# Output of a DFT surrogate for known or invented materials

We ran ML-r2SCAN+rVV10 with HSE06 band edges on Fm-3m NaF(100) on I-42d CuAlSe2(101) and found that its valence band discontinuity ΔEv (positive if higher in NaF) is -4.21 eV.

We ran ML-r2SCAN+rVV10 with HSE06 band edges on R-3m NaScO2(0001) on F-43m InP(110) and found that its valence band discontinuity ΔEv (positive if higher in NaScO2) is 0.52 eV.

We ran ML-r2SCAN+rVV10 with HSE06 band edges on CrN(100) [Fm-3m] grown on CdS(10-10) [P63mc] and found that its valence band discontinuity ΔEv (positive if higher in CrN) is 0.95 eV.

We ran ML-r2SCAN+rVV10 with HSE06 band edges on ZrSiO4(100) [I41/amd] grown on KAgO(101) [I4/mmm] and found that its valence band discontinuity ΔEv (positive if higher in ZrSiO4) is -2.06 eV.

We ran ML-r2SCAN+rVV10 with HSE06 band edges on CaCN2(01-12) [R-3m] grown on WS2(0001) [P63/mmc] and found that its valence band discontinuity ΔEv (positive if higher in CaCN2) is -0.05 eV.

When Ag5SbS4(010) [Cmc21] grown on CuGaS2(103) [I-42d] is calculated with ML-r2SCAN+rVV10 with HSE06 band edges, the valence band discontinuity ΔEv (positive if higher in Ag5SbS4) is -0.13 eV.

We ran ML-r2SCAN+rVV10 with HSE06 band edges on SrCuAs(10-10) [P63/mmc] grown on Si(110) [Fd-3m], fit 3 and found that its valence band discontinuity ΔEv (positive if higher in SrCuAs) is 0.60 eV.

We ran ML-r2SCAN+rVV10 with HSE06 band edges on I4/mmm Ca4Sb2O(001) on I-4 Cu2ZnSnS4(001), fit 2 and found that its valence band discontinuity ΔEv (positive if higher in Ca4Sb2O) is 0.83 eV.

We ran ML-r2SCAN+rVV10 with HSE06 band edges on ZnTe(100) [F-43m] grown on KNdS2(10-14) [R-3m], fit 2 (remark: 4f levels left out) and found that its valence band discontinuity ΔEv (positive if higher in ZnTe) is 1.67 eV.

We ran ML-r2SCAN+rVV10 with HSE06 band edges on CuAlO2(01-12) [R-3m] grown on Sr2TiO4(001) [I4/mmm] and found that its valence band discontinuity ΔEv (positive if higher in CuAlO2) is 1.09 eV.

When Fm-3m BaO(100) on P63/mmc InGaO3(10-12) is calculated with ML-r2SCAN+rVV10 with HSE06 band edges, the valence band discontinuity ΔEv (positive if higher in BaO) is 2.74 eV.

We ran ML-r2SCAN+rVV10 with HSE06 band edges on P42/mnm FeF2(001) on R-3c Al2O3(0001), fit 2 and found that its valence band discontinuity ΔEv (positive if higher in FeF2) is 2.05 eV.

We ran ML-r2SCAN+rVV10 with HSE06 band edges on Fm-3m MgS(100) on Ia-3 Ho2O3(110) (remark: 4f levels left out) and found that its valence band discontinuity ΔEv (positive if higher in MgS) is 1.61 eV.

We ran ML-r2SCAN+rVV10 with HSE06 band edges on TiS3(10-1) [P21/m] grown on BaTiO3(11-20) [R3m] and found that its valence band discontinuity ΔEv (positive if higher in TiS3) is 2.21 eV.

We ran ML-r2SCAN+rVV10 with HSE06 band edges on SrF2(111) [Fm-3m] grown on Zn3P2(001) [P42/nmc] and found that its valence band discontinuity ΔEv (positive if higher in SrF2) is -6.41 eV.

When SrAgP(0001) [P63/mmc] grown on SiC2N4(110) [Pn-3m] is calculated with ML-r2SCAN+rVV10 with HSE06 band edges, the valence band discontinuity ΔEv (positive if higher in SrAgP) is 3.10 eV.

We ran ML-r2SCAN+rVV10 with HSE06 band edges on NiSi3P4(102) [I-42m] grown on AlInP2(112) [P-4m2] [zincblende (110)] and found that its valence band discontinuity ΔEv (positive if higher in NiSi3P4) is 0.87 eV.

When Cu2SiSe3(010) [Cc] grown on CuAlS2(110) [I-42d] is calculated with ML-r2SCAN+rVV10 with HSE06 band edges, the valence band discontinuity ΔEv (positive if higher in Cu2SiSe3) is 1.04 eV.

We ran ML-r2SCAN+rVV10 with HSE06 band edges on CuScO2(11-22) [P63/mmc] grown on Ba3GeO(010) [Pnma] and found that its valence band discontinuity ΔEv (positive if higher in CuScO2) is -2.17 eV.

When K3P(10-10) [P63/mmc] grown on AgYTe2(100) [P-421m] is calculated with ML-r2SCAN+rVV10 with HSE06 band edges, the valence band discontinuity ΔEv (positive if higher in K3P) is 0.77 eV.

When HfZrO4(001) [P-1] [baddeleyite (001)] grown on La2SiO5(010) [P21/c] is calculated with ML-r2SCAN+rVV10 with HSE06 band edges, the valence band discontinuity ΔEv (positive if higher in HfZrO4) is -0.22 eV.

We ran ML-r2SCAN+rVV10 with HSE06 band edges on Ca3SiO(001) [Pnma] grown on ZrO2(101) [P42/nmc] and found that its valence band discontinuity ΔEv (positive if higher in Ca3SiO) is 5.43 eV.

We ran ML-r2SCAN+rVV10 with HSE06 band edges on P212121 BaSiO3(001) on R-3m CuCrO2(1-102) and found that its valence band discontinuity ΔEv (positive if higher in BaSiO3) is -2.54 eV.

When CaZn2As2(10-11) [P-3m1] grown on Na2PdO2(011) [Immm] is calculated with ML-r2SCAN+rVV10 with HSE06 band edges, the valence band discontinuity ΔEv (positive if higher in CaZn2As2) is 1.92 eV.

We ran ML-r2SCAN+rVV10 with HSE06 band edges on Fm-3m CaS(100) on P21/c As2Se3(010) and found that its valence band discontinuity ΔEv (positive if higher in CaS) is 0.01 eV.

We ran ML-r2SCAN+rVV10 with HSE06 band edges on MgTe(11-20) [P63mc] grown on InGaZnO4(11-20) [R3m] and found that its valence band discontinuity ΔEv (positive if higher in MgTe) is 1.99 eV.

When InSe(0001) [P63/mmc] grown on InSe(0001) [R3m] is calculated with ML-r2SCAN+rVV10 with HSE06 band edges, the valence band discontinuity ΔEv (positive if higher in the film) is 0.03 eV.

We ran ML-r2SCAN+rVV10 with HSE06 band edges on Li3N(10-10) [P6/mmm] grown on BaSnO3(100) [Pm-3m] and found that its valence band discontinuity ΔEv (positive if higher in Li3N) is 2.17 eV.

We ran ML-r2SCAN+rVV10 with HSE06 band edges on Fm-3m KH(110) on C2/m As2Te3(001) and found that its valence band discontinuity ΔEv (positive if higher in KH) is -1.25 eV.

We ran ML-r2SCAN+rVV10 with HSE06 band edges on P212121 GeF2(100) on Pnma SrTa2O6(100) and found that its valence band discontinuity ΔEv (positive if higher in GeF2) is 1.65 eV.

When MoO3(100) [Pnma] grown on CdTe(100) [F-43m] is calculated with ML-r2SCAN+rVV10 with HSE06 band edges, the valence band discontinuity ΔEv (positive if higher in MoO3) is -2.82 eV.

We ran ML-r2SCAN+rVV10 with HSE06 band edges on ZnS(10-10) [P63mc] grown on YCuO2(11-20) [P63/mmc] and found that its valence band discontinuity ΔEv (positive if higher in ZnS) is -0.22 eV.